Estimates for ideal, clean interfaces

ML-predicted r²SCAN+rVV10 predicts that an Al(111) coating on TiO2(001) (brookite structure) (remark: this method failed a lab check: a work of adhesion's change between two substrates) has a work of separation of 1.27 J m⁻².
ML-predicted r²SCAN+rVV10 predicts that P42/n Zr3Ge(100) on P-4m2 AlInP2(001) [zincblende (100)] (remark: this method failed a lab check: work of separation) has a work of separation of 2.73 J m⁻².
ML-predicted r²SCAN+rVV10 gives the Ti5Si4(100) (P4_12_12)/Pt2Si(101) (I4/mmm) interface a work of separation of 3.73 J m⁻².
ML-predicted r²SCAN+rVV10 gives the Sc5Ge3(10-10) (P6_3/mcm)/Pd20Te7(01-12) (R-3) interface a work of separation of 3.45 J m⁻².
ML-predicted r²SCAN+rVV10 predicts that the Pd7Se4(100) (P2_12_12)/Ca2Ta2O7(100) (Fd-3m) interface (remark: this method failed a lab check: work of separation) has a work of separation of 0.82 J m⁻².
ML-predicted r²SCAN+rVV10 predicts that the Re(0001) (P6_3/mmc)/PbSb2O6(10-11) (P-31m) interface (remark: this method failed a lab check: work of separation) has a work of separation of 2.16 J m⁻².
ML-predicted r²SCAN+rVV10 gives the ZnSe(111)A (F-43m)/GaAs(111)B (F-43m) interface a work of separation of 1.86 J m⁻².
ML-predicted r²SCAN+rVV10 predicts that a Ca(111) coating on VSi2(0001) (C40 structure) (remark: this method has passed no lab check, and failed one on pairs that react) has a work of separation of 1.92 J m⁻².
ML-predicted r²SCAN+rVV10 gives the MgAu(111) (Pm-3m)/Co2MnGa(110) (Fm-3m) interface a work of separation of 2.45 J m⁻².
ML-predicted r²SCAN+rVV10 gives a Ni(001) coating on NaCl(001) (rock salt structure) (remark: this method failed a lab check: a work of adhesion's change between two substrates) a work of separation of 0.56 J m⁻².
ML-predicted r²SCAN+rVV10 predicts that the BaMoO3(100) (Pm-3m)/Ac(100) (Fm-3m) interface has a work of separation of 2.92 J m⁻².
ML-predicted r²SCAN+rVV10 gives the Ti(10-11) (P6_3/mmc)/In(101) (I4/mmm) interface a work of separation of 2.84 J m⁻².
ML-predicted r²SCAN+rVV10 predicts that the Cu3TaTe4(100) (P-43m)/PbClF(001) (P4/nmm) interface has a work of separation of 0.48 J m⁻².
ML-predicted r²SCAN+rVV10 gives Na(110) on SnO2(100) (rutile structure) (remark: this method failed a lab check: a work of adhesion's change between two substrates) a work of separation of 1.56 J m⁻².
ML-predicted r²SCAN+rVV10 predicts that the RbLaSe2(10-14) (R-3m)/RbAu(100) (Pm-3m) interface has a work of separation of 0.44 J m⁻².
ML-predicted r²SCAN+rVV10 gives the ScPt(111) (Pm-3m)/W2C(010) (Pbcn) interface a work of separation of 3.83 J m⁻².
ML-predicted r²SCAN+rVV10 predicts that the Co2MnSi(110) (Fm-3m)/YB4(100) (P4/mbm) interface has a work of separation of 2.53 J m⁻².
ML-predicted r²SCAN+rVV10 predicts that I4/mmm TiAl3(101) on Cmc21 K2S3(010) (remark: this method failed a lab check: work of separation) has a work of separation of 2.61 J m⁻².
ML-predicted r²SCAN+rVV10 predicts that the TaRu(111) (P4/mmm)/TaB2(10-11) (P6/mmm) interface has a work of separation of 4.03 J m⁻².
ML-predicted r²SCAN+rVV10 predicts that the Sb(0001) (R-3m)/Ag3AsS4(010) (Pmn2_1) interface (remark: this method failed a lab check: work of separation) has a work of separation of 0.38 J m⁻².
ML-predicted r²SCAN+rVV10 gives P4/mmm CoPt(101) on Pbcn W2C(101) a work of separation of 4.04 J m⁻².
ML-predicted r²SCAN+rVV10 predicts that C2/m BiSe2(100) on Pm-3m BaSnO3(100) has a work of separation of 1.07 J m⁻².
ML-predicted r²SCAN+rVV10 gives the Nd2O3(0001) (P-3m1)/RbErS2(0001) (R-3m) interface a work of separation of 0.21 J m⁻².
ML-predicted r²SCAN+rVV10 predicts that the Ag(111) (Fm-3m)/Mo2N(100) (I4_1/amd) interface has a work of separation of 2.25 J m⁻².